Surrogate-model predictions (not simulated directly):

ML-r²SCAN run on K₅La₄Si₄O₁₆F (I4̄) finished: mean energy of the longitudinal polar phonons = 52 meV
ML-r²SCAN run on K2UTiO6 (P42/m) finished: mean energy of the longitudinal polar phonons = 59 meV
ML-r²SCAN run on γ0-lithium magnesium orthosilicate finished: mean energy of the longitudinal polar phonons = 87 meV
ML-r2SCAN+rVV10 and r2SCAN run on Y₂HfS₆ (P4₂/nmc) finished: mean energy of the longitudinal polar phonons = 34 meV
ML-r2SCAN+rVV10 and r2SCAN run on KFe₂BiSe₃S₃ (R3̄m) finished: mean energy of the longitudinal polar phonons = 22 meV
ML-r²SCAN run on Sr3Ge3Te2WO18 (P21/m) finished: mean energy of the longitudinal polar phonons = 54 meV
ML-r2SCAN+rVV10 and r2SCAN run on Po2S (P63mc) finished: mean energy of the longitudinal polar phonons = 21 meV
ML-r²SCAN run on SmPtF₇ (P2₁/c) finished: mean energy of the longitudinal polar phonons = 46 meV
ML-r²SCAN run on Hf2Fe3As2 (R3m) finished: mean energy of the longitudinal polar phonons = 36 meV
ML-r²SCAN run on VOF₃ (vanadium oxytrifluoride) (P2₁2₁2₁) finished: mean energy of the longitudinal polar phonons = 61 meV
ML-r2SCAN+rVV10 and r2SCAN run on Sr₂OPo (P4/nmm) finished: mean energy of the longitudinal polar phonons = 29 meV
ML-r²SCAN run on Sc₂Pt₂O₇ (Fd3̄m) finished: mean energy of the longitudinal polar phonons = 53 meV
ML-r²SCAN run on RbH₃Cl₄ (R3̄c) finished: mean energy of the longitudinal polar phonons = 31 meV
ML-r²SCAN run on CaYAl₃O₇ (P2₁) finished: mean energy of the longitudinal polar phonons = 56 meV
ML-r²SCAN run on BiAsO4 (P3121) finished: mean energy of the longitudinal polar phonons = 42 meV
ML-r2SCAN+rVV10 and r2SCAN run on AgCd₂AlS₄ (I4̄2m) finished: mean energy of the longitudinal polar phonons = 36 meV
ML-r²SCAN run on Cs3InO3 (C2/m) finished: mean energy of the longitudinal polar phonons = 32 meV
ML-r²SCAN run on Rb₄Hf₅O₁₂ (P3̄m1) finished: mean energy of the longitudinal polar phonons = 65 meV
ML-r²SCAN run on BeGaBO₄ (R3) finished: mean energy of the longitudinal polar phonons = 98 meV
ML-r²SCAN run on Ba₂₁LiInH₃₆Cl₁₀ (P4̄2c) finished: mean energy of the longitudinal polar phonons = 64 meV
ML-r2SCAN+rVV10 and r2SCAN run on Bi₂CrSbS₆ (Pmn2₁) finished: mean energy of the longitudinal polar phonons = 26 meV
ML-r²SCAN run on Dy₃InC₂S₂ (I4̄2d) finished: mean energy of the longitudinal polar phonons = 43 meV
ML-r²SCAN run on NH4ZnPO4 (Pna21) finished: mean energy of the longitudinal polar phonons = 56 meV